Properties predicted by machine learning for possibly hypothetical materials (not first-principles results)

1. NiPd$_{5}$ in P4/mmm, #123: ML-DFT (r2SCAN) estimated band-gap energy 0.00 eV